Source of all values: a machine-learned model estimating the named method's output, not calculations or measurements. Some random noise has been added.

When the NiAl(110)/K-terminated KMgF3(001) (cubic perovskite structure) interface after the addition of 4.2e14 Cl atoms per square centimetre (remark: not checked against measurements) is treated with ML-estimated DFT-r2SCAN, the work of separation is 0.0 J m⁻².
The ML-estimated DFT-r2SCAN functional places the bulk-to-interface transfer energy (dopant energy at the best interface site minus that in the semiconductor) for interstitial Ni at the RhO2 (relaxed from COD 1538934)/SiGe(001) interface (remark: an idealized interface) at about -1.6 eV.
For reference, the ML-estimated DFT-r2SCAN segregation energy (best interface site versus semiconductor bulk, negative values favour pile-up) for the C-on-Si substitution located at the Si(110)/AuZn boundary (remark: an idealized interface) is -0.8 eV.
Going by ML-estimated DFT-HSE06, the interstitial trapping energy for diamond cubic Si containing the N_i defect attached to the vacancy-dopant cluster Be2V (remark: all defects neutral) should be 4.0 eV.
Our ML-estimated DFT-HSE06 estimate of the E_b (> 0 is attractive) for neutral defects for the Cd_Si–B_i pair in Si is 2.42 eV.
The work of separation (relaxed separated slabs minus the joined interface, per unit area, with the impurity on its preferred side) for Rh(001) deposited over 4.0 atoms/nm² of O on HfO2(100) (polar orthorhombic hafnia structure) (remark: this method failed a lab check: a work of adhesion's change between two substrates), according to ML-estimated r2SCAN+rVV10, is 2.3 J m⁻².
If ML-estimated DFT-HSE06 is used for a complex of Ba substituting for Si and H substituting for Ge (Ba_{Si}–H_{Ge}) in zinc-blende SiGe (alloy in an ordered configuration), the resulting binding energy (neutral defects, positive means attraction) is 3.29 eV.
The entry for an interface holding P at 5.3 atoms per nm² between Al3Sc(111) and Zr-terminated ZrB2(0001) (aluminium diboride structure) (remark: not checked against measurements) records the ML-estimated DFT-r2SCAN relaxed film-substrate work of separation as 2.0 J m⁻².
Method: ML-estimated DFT-HSE06; property: pairing energy (energy released on pairing) for neutral defects; structure: the Al_Si-Zr_Ge associate in zincblende Si0.5Ge0.5 (atomically ordered alloy); value: 0.51 eV.
The ML-estimated DFT-HSE06 functional places the binding energy (positive if they attract) (between neutral defects) for the Al_Ge–Cl_Ge center in diamond-cubic germanium (Fd-3m) at about 1.05 eV.
This section concerns Sr-terminated SrHfO3(101) (orthorhombic perovskite structure) coated with Co(0001), with 3.8 atoms of B per square nanometre at the boundary (remark: this method failed a lab check: a work of adhesion's change between two substrates), whose impurity-modified work of separation in ML-estimated r2SCAN+rVV10 is 2.58 J m⁻².
